Machine-learning estimates, not calculations

crystal  theory  interfacial work of separation [J/m^2]
cubic ScPt3(110)/pyrite CuS2(110) interface  ML-predicted r2SCAN+rVV10  2.54